Estimates from a network trained on simulations for real and hypothetical materials.

* crystalline MoTa–zirconia interface, with 4.5 O/nm² at the interface: ML-DFT (r2SCAN) (remark: a learned potential made the glass) unrelaxed work of separation 3.15 J/m²
* Mn3Mo on amorphous ZrO2: ML-DFT (r2SCAN) (remark: a learned potential made the glass) unrelaxed work of separation 2.94 J/m²
* crystalline MoTaC2 on amorphous Al2O3: ML-DFT (r2SCAN) (remark: a learned potential made the glass) unrelaxed work of separation 1.16 J/m²
* crystalline MoNb–hafnium oxide interface: ML-DFT (r2SCAN) (remark: a learned potential made the glass) unrelaxed work of separation 2.57 J/m²
* crystalline RuVN2 on amorphous HfSiO4: ML-DFT (r2SCAN) (remark: a learned potential made the glass) unrelaxed work of separation 1.03 J/m²
* Cu$_{3}$Mo–zirconia interface: ML-DFT (r2SCAN) (remark: a learned potential made the glass) unrelaxed work of separation 1.38 J/m²
* NiMo on amorphous SiO2: ML-DFT (r2SCAN) (remark: a learned potential made the glass) unrelaxed work of separation 1.00 J/m²
* largely disordered strontium–hafnium silicate interface: ML-DFT (r2SCAN) (remark: a learned potential made the glass) unrelaxed work of separation 2.89 J/m²
* Ta3Tl on amorphous HfSiO4: ML-DFT (r2SCAN) (remark: a learned potential made the glass) unrelaxed work of separation 0.78 J/m²
* Pd$_{3}$Zn–zirconia interface: ML-DFT (r2SCAN) (remark: a learned potential made the glass) unrelaxed work of separation 1.15 J/m²
* Ga$_{3}$Ca–silica interface: ML-DFT (r2SCAN) (remark: a learned potential made the glass) unrelaxed work of separation 1.44 J/m²
* Tc$_{3}$Cd–silica interface: ML-DFT (r2SCAN) (remark: a learned potential made the glass) unrelaxed work of separation 0.46 J/m²
* Mo$_{3}$Pb–hafnium oxide interface: ML-DFT (r2SCAN) (remark: a learned potential made the glass) unrelaxed work of separation 0.68 J/m²
* crystalline NbAlC$_{2}$–alumina interface: ML-DFT (r2SCAN) (remark: a learned potential made the glass) unrelaxed work of separation 2.40 J/m²
* W3Tl on amorphous SiO2: ML-DFT (r2SCAN) (remark: a learned potential made the glass) unrelaxed work of separation 0.33 J/m²
* largely disordered Ni3Zr on amorphous Al2O3 with 7 O/nm² between them: ML-DFT (r2SCAN) (remark: a learned potential made the glass) unrelaxed work of separation 2.99 J/m²